Machine-learning estimates, not calculations

1. Fd-3m ScNi2(111) on Fm-3m Au(111): estimated r²SCAN+rVV10 work of separation 3.5 J m⁻²
2. Pm-3m Pd3Sn(100) on Fm-3m MgO(100): estimated r²SCAN+rVV10 (remark: this method failed a lab check: work of separation) work of separation 1.4 J m⁻²